Estimated by a model fitted to DFT

| Formula | Theory | Remark | Work of separation W<sub>sep</sub> [J m-2] |
|---|---|---|---|
| P6/mmm ThNi2(0001) on Fm-3m Cs2ZrCl6(111) | estimated r2SCAN+rVV10 | this method failed a lab check: work of separation | 0.5 |
| film of monoclinic Ga<sub>2</sub>O<sub>3</sub>(100) on monoclinic CaGa<sub>4</sub>O<sub>7</sub>(100) | estimated r2SCAN+rVV10 | - | 1.4 |
| film of tetragonal GeO<sub>2</sub>(110) on hexagonal CrSi<sub>2</sub>(10-10) | estimated r2SCAN+rVV10 | - | 2.2 |
| film of hexagonal AuSn(0001) on hexagonal Si<sub>3</sub>N<sub>4</sub>(0001) | estimated r2SCAN+rVV10 | this method failed a lab check: work of separation | 2 |